Estimates, from a fitted model

For each compound: ML-estimated fundamental gap [eV]; ML-estimated formation enthalpy [eV/atom]
Tm4PbS7: 2.04 -1.98
NbTlB1.6Fe0.4O6: 2.48 -2.38
KCdFe2P3O12: 2.32 -2.26
Bi1.6Sb0.4YO4Cl: 2.23 -2.18
MgRh4S7: 1.08 -0.69
Re0.4Nb0.6O3: 2.74 -2.24
Sr8Al2RhO14 (C2/m): 1.15 -2.93
AlP0.5N0.5: 2.34 -1.06